Output of a DFT surrogate for known or invented materials

[ML-r²SCAN+rVV10] Be1 Te4 Zn3 in I4̄2m, no. 121, at 300 K: percent of lattice heat conduction due to interband phonon tunneling = 0.5